Predictions of a model fitted to DFT (not first-principles results):

Within ML-PBE0, SrClF3 (P-6m2) is found to have an ε∞ of 2.45.
Within ML-r2SCAN+D3, melt-quenched amorphous Te-Si-Se (22 at.% Si and 19 at.% Se, balance Te) (remark: a learned potential made the glass) is found to have a predicted bandgap without tail states of 1.29 eV.
The (010) surface plane of CrAsSe (Pca21, orthorhombic) was studied in ML-r2SCAN+rVV10, where its ionization potential (IP) equals 5.31 eV.
Within ML-PBEsol, La7Y7Pd4Ru (Imm2, orthorhombic) is found to have a heat of formation of -0.37 eV/atom.